Neural-network predictions for known or invented materials (not calculations).

| formula | symmetry | system | method | remark | result |
|---|---|---|---|---|---|
| Y4GeSb2As | P3, trigonal | - | ML-r2SCAN+rVV10 | - | plasma frequency 2.46 eV |
| Ba0.5Pb0.5TiO3/KTa0.5Sb0.5O3 on NaSbO3(001) | - | - | an ML model of a dielectric-dependent hybrid with spin–orbit coupling | this method failed a lab check | hole barrier from the first layer into the second 1.83 eV |
| ErPO | Pnma | neutral O vacancy, O-rich | ML-r2SCAN | - | defect formation energy 6.21 eV |
| Sn6Pb10Hf5O16Se4S6 | I4/mmm, tetragonal | - | ML-r2SCAN | - | shear modulus 38.1 GPa |